Estimated by a model fitted to DFT

## AlInP2(001) [zincblende (100)] on SrBi2Ta2O9(100)
estimated r²SCAN+rVV10 results
ideal work of separation (W_sep): 1.33 J m⁻²

## Tb(0001) on ScCl3(0001)
estimated r²SCAN+rVV10 results
remark: this method failed a lab check: work of separation
ideal work of separation (W_sep): 0.89 J m⁻²

## F-43m GaSb(111)B on P-3m1 Ag2BaS2(0001)
estimated r²SCAN+rVV10 results
ideal work of separation (W_sep): 0.96 J m⁻²

## Ba2ZnN2(001) on SiS2(010)
estimated r²SCAN+rVV10 results
ideal work of separation (W_sep): 0.38 J m⁻²

## Al(111) on ScPd3(100)
estimated r²SCAN+rVV10 results
ideal work of separation (W_sep): 4 J m⁻²

## I4/m Ti5Te4(100) on P6/mmm ScB2(10-11)
estimated r²SCAN+rVV10 results
ideal work of separation (W_sep): 0.98 J m⁻²

## PaN(100) on Ca4Sb2O(001)
estimated r²SCAN+rVV10 results
remark: this method failed a lab check: work of separation
ideal work of separation (W_sep): 0.89 J m⁻²

## body-centered cubic W(111) on ZnTe(111)A
estimated r²SCAN+rVV10 results
remark: this method failed a lab check: work of separation
ideal work of separation (W_sep): 2.17 J m⁻²